Output of a DFT surrogate for materials that may not exist (not first-principles results):

Q: What does ML-r²SCAN give for Pd<sub>2</sub>AgB (palladium silver boride) (space group R3m)?
A: The largest intraband plasma frequency is 6.48 eV.

Q: What does ML-r²SCAN give for NaLu(CO<sub>3</sub>)<sub>2</sub> (space group P-1)?
A: The energy difference between the first and second conduction bands is 0.29 eV.

Q: What does ML-r2SCAN+U give for Na2K3FeO4 (space group Pnnm)?
A: The predicted dE_g^dir/d ln V is -3.41 eV.

Q: What does ML-r²SCAN give for Zn2Cu10Ge4Pt2Rh5 (space group Pm)?
A: The lowest-energy plasmon is 16.9 eV.